Output of a DFT surrogate for real and hypothetical materials (not first-principles results):

crystal  space group  case  method  remark  result
glassy Ge19Sb15S66  -  -  an ML model of a learned potential  -  density 3.03 g/cm³
Ba3NpPu2O9  C2/m  -  ML-r²SCAN  -  shear modulus 53 GPa
Ba3In2O6(001)/SrTiO3(110) interface  -  -  ML-r2SCAN+rVV10  this method failed a lab check  work of separation 0.80 J/m²
body-centered tetragonal In  -  isolated Al impurity  ML-r²SCAN  -  heat of solution from its element 0.55 eV
Mn2Te5Mg  Pbam  (041) surface  ML-r²SCAN  -  work function 5.13 eV
Ta5NbSn6  Immm  -  ML-r²SCAN  -  predicted band gap 0.00 eV
Ta2Co/diamond(001)  -  -  ML-r2SCAN with HSE06 band edges  this method failed a lab check  electron barrier 4.08 eV
Mn2GaIr9  P4/mmm  -  ML-r²SCAN  -  predicted band gap 0.00 eV